rhombohedral GaGeH3CO3 (#148)
functional: ML-r²SCAN
estimated E_gap: 4.56 eV

monoclinic Na5WAsSe8 (#5)
functional: ML-r²SCAN+rVV10
estimated E_gap: 1.22 eV